Surrogate-model predictions:

ML-DFT-HSE06 predicts that amorphous Al56Se44 oxynitride with 33% N (remark: a learned potential made the glass) has an estimated bandgap with tail states of 3.51 eV.
ML-r²SCAN with hybrid band edges predicts that a Si channel with an a-Al0.8Nb0.2O1.7 dielectric (remark: a learned potential made the glass; this method failed a lab check) has an electron tunneling barrier of 0.89 eV.
ML-r²SCAN+rVV10 predicts that CsBrCl2 (No. 166) has an effective mass of electrons of 1.38 m0.
ML-DFT-HSE06 predicts that the CaClF(001) surface (No. 129) (from the bulk band edges) has an ionisation energy of 9.00 eV.
ML-DFT-r2SCAN gives a ScRh3/CdZnTe2(001) stack an interfacial energy γ of 0.21 J/m^2.
an ML model of the study of adsorption in HSE06 (starting from r²SCAN's structures) predicts that the Mg32C15Sb(211) surface (No. 229) has a hybrid-DFT (HSE06) adsorption energy for *S of -2.57 eV.
ML-DFT-r2SCAN gives Ca and Zr on each other's sites in CaZr4(VO4)6 (R-3) (charge: 0) a swap energy ΔE_swap for two nearby atoms of 2.08 eV.
ML-HSE06 + SOC predicts that the junction between AlGaAs (56.25% Al) and AlAs, (001) orientation, at the in-plane lattice constant of GaAs0.375P0.625 (remark: this method failed a lab check) has a barrier height for holes going from Al0.5625Ga0.4375As to AlAs of 0.28 eV.